defect pyrochlore TlNbO3 was studied in ML-r²SCAN, where its strongest infrared line's intensity equals 4418 km/mol.
Within ML-r2SCAN+rVV10 and r2SCAN, Rb3NbFeCl9 (space group P2) is found to have a strongest infrared line's intensity of 407 km/mol.